Approximate values from a learned model for real and hypothetical materials (not first-principles results).

[ML-r²SCAN+rVV10] fcc Cu(110) on top of trigonal Rb2PtC2(10-10) (remark: this method failed a lab check): work of interfacial separation = 0.66 J m-2
[ML-r²SCAN+rVV10] orthorhombic GeS(100) on top of fcc Cu(100) (remark: this method failed a lab check): work of interfacial separation = 1.31 J m-2
[ML-r²SCAN+rVV10] cubic LaMg(110) on top of cubic Rb2PtCl6(111), fit 2 (remark: this method failed a lab check): work of interfacial separation = 1.93 J m-2
[ML-r²SCAN+rVV10] marcasite-type NiSb2(010) on top of rhombohedral NiS(10-11), fit 3 (remark: this method failed a lab check): work of interfacial separation = 1.09 J m-2